Estimates for ideal, clean interfaces

estimated r²SCAN+rVV10 gives I4/m Ti5Te4(100) on P63/mmc Ti3Al(0001) a work of separation of 1.5 J/m². estimated r²SCAN+rVV10 predicts that Pm-3m Ti3AlN(100) on P63/mmc InSe(0001) (remark: this method failed a lab check: work of separation) has a work of separation of 1.3 J/m². estimated r²SCAN+rVV10 predicts that a Fm-3m Rb2Se(110)/P-4m2 HgCdTe2(100) [zincblende (110)] junction has a work of separation of 0.5 J/m². estimated r²SCAN+rVV10 predicts that Pm-3n Nb3Pt(100) on P-3m1 Rb2PtC2(10-10) (remark: this method failed a lab check: work of separation) has a work of separation of 1.6 J/m².